At the ML-r2SCAN level, Y3HfRu4 (R-3m) shows a shear modulus of 62 GPa.
At the ML-r²SCAN+rVV10 with HSE06 band edges level, a V_Sr center in MnSrSSe (R3m, rhombohedral) (growth conditions most conducive to defect formation) (remark: further charges may be stable) shows a midgap formation energy of 0.9 eV.
At the ML-HSE06 level, a Cl_S center in silicon disulfide (SiS₂) (Ibam, orthorhombic) (remark: further charges may be stable) shows an E(0/+1) - E_VBM of 2.1 eV.
According to ML-r²SCAN+U, the (101) surface of K₂Ti₃O₇ (P2₁/m, monoclinic) (from the bulk band edges) has an ionization potential of 5.8 eV.